These calculated values have been blurred a little, so none is exact

According to approximate HSE06, Au_int carrying total charge -1 in cuprite Cu2O (remark: The lowest form's or the saddle's largest moves, in the smaller cell and then in HSE06, add up to over 0.8 Å, so HSE06's value is less sure) has a diffusion barrier (in all three dimensions) of 0.4 eV.
According to approximate r2SCAN, the O interstitial in fluorite-type CoSi2 has an activation energy for migration (in all three dimensions) of 0.71 eV.
At the approximate r2SCAN level, the interstitial As atom, q = +5 in HfO2 (polar orthorhombic) shows a migration energy (along [0 0 1]) of 3.01 eV.
At the approximate r2SCAN level, the Co interstitial in the +1 charge state in zinc-blende CdTe (unpaired electrons: 2) (remark: The search reached its limit of time before it had tried every likely hop, so a lower path is likelier than usual) shows a rate-limiting migration barrier (in all three dimensions) of 0.15 eV.
At the approximate r2SCAN level, interstitial N carrying total charge +3 in SrTiO3 (tetragonal) shows a migration enthalpy (within the (0 0 1) plane) of 0.31 eV.
At the approximate r2SCAN level, the +1 state of the interstitial Cl atom in zinc-blende InP shows an energy barrier for diffusion (excluding formation) (in all three dimensions) of 1.22 eV.
At the approximate HSE06 level, interstitial B carrying total charge +1 in GaSb (zinc-blende) shows a migration energy (in all three dimensions) of 0.45 eV.
According to approximate HSE06, the As_Si-V_Si pair with charge -2 in 4H-SiC (unpaired electrons: 1) has a migration barrier (within the (0 0 1) plane) of 2.75 eV.
At the approximate r2SCAN level, diffusing Br interstitials carrying total charge +1 in TiO2 [I41/amd] (anatase) shows a long-range migration barrier (in all three dimensions) of 0.87 eV.
At the approximate HSE06 level, interstitial Zn atoms, q = 0 in HfSiO4 [I41/amd] (zircon-type) shows a diffusion barrier (along [0 0 1]) of 0.45 eV.
At the approximate r2SCAN level, Sb_int(+3) in GeO2 (rutile) shows a migration enthalpy (in all three dimensions) of 3.03 eV.
At the approximate r2SCAN level, Ge_Si + V_Si complex in NiSi2 (fluorite-type) shows a migration barrier (in all three dimensions) of 1.11 eV.
At the approximate r2SCAN level, diffusing H interstitials in the +1 charge state in HfZrO4 [Pc] (ordered ferroelectric) shows a diffusion barrier (within the (0 1 0) plane) of 1.01 eV.
According to approximate HSE06, interstitial Cr diffusion in AlN [P63mc] (wurtzite, charge 0) (remark: At the highest saddle the closed shell isn't the lowest electronic state; If the spin changes on the way, to 4 unpaired electrons, the barrier in r2SCAN could be as low as 1.31 eV; If the spin changes on the way, to 4 unpaired electrons, the barrier in HSE06 could be as low as 1.23 eV; If the spin changes on the way, to 2 unpaired electrons, the barrier in r2SCAN in the smaller cell could be as low as 1.58 eV) has an activation energy for migration (within the (0 0 1) plane) of 2.91 eV.
At the approximate HSE06 level, diffusing O interstitials, q = 0 in GaAs (zinc-blende) shows a kinetic barrier to long-range diffusion (in all three dimensions) of 1.82 eV.